According to ML-r²SCAN+rVV10, amorphous Na0.68Si0.19Lu0.13O0.915 (remark: a learned potential made the glass) has a mass per unit volume of 3.70 g/cm³.
According to ML-r²SCAN+rVV10, amorphous Zr0.28Y0.28Ta0.25Sc0.19O1.89 (remark: a learned potential made the glass) has a mass per unit volume of 6.02 g/cm³.